# Properties predicted by machine learning for real and hypothetical materials

At the ML-DFT-r2SCAN level, Zn3Ir2Pt3 [Immm] shows a R at λ = 633 nm of 65.2 %.